Machine-learning estimates, not calculations

Within surrogate r2SCAN, the -1 state of interstitially diffusing N in rhombohedral LiTaO3 is found to have a migration barrier of 0.94 eV.
Pd(Si) diffusing via V(Si) with charge +1 in silicon was studied in ML-predicted HSE06, where its energy barrier for diffusion (excluding formation) equals 1.29 eV.
The 1NN complex of Al occupying one C site with the Ti-on-Si substitution in 4H-SiC in P63mc was studied in surrogate HSE06, where its complex binding energy, Al_C(0) + Ti_Si(0) → Al_C–Ti_Si(0) equals 0.6 eV.
Within estimated HSE06, a complex of calcium substituting for copper and substitutional phosphorus on the copper sublattice in cuprite Cu2O is found to have a binding energy (positive if they attract) (Ca_Cu(+1) + P_Cu(0) → Ca_Cu–P_Cu(+1)) of 0.63 eV.